| Compound | Symmetry | Case | Functional | Remark | Midgap formation energy [eV] |
|---|---|---|---|---|---|
| Tl2(SeO3)3 | P21/c | Se_Tl center, at the defect's most favorable μ limit | ML-r2SCAN with HSE06 band edges | further charges may be stable | 0.71 |
| BAsO4 | P3121 | Mo on As's site, in the growth that favours it most | ML-r2SCAN with HSE06 band edges | further charges may be stable | 0.63 |